Learned estimates of DFT results (not simulated directly)

Crystal	Space group	System	Theory	Enthalpy of solution from the pure element [eV]
copper (Cu)	-	Ag as a dilute alloying solute	ML-r2SCAN	0.61
titanium (Ti)	Pm-3n	V as a dilute alloying solute	ML-r2SCAN	0.39